{"compound": "CsPa₃CdInCl₁₈", "space_group": "P2₁/c", "method": "ML-r²SCAN+rVV10", "energy separation between the two highest valence bands [eV]": 0.025}